K4SrNp3O12 (Im-3m)
functional: ML-r2SCAN
electron density of states mass: 6.4 m_e

orthorhombic ErO3V
functional: ML-HSE06
refractive index: 2.16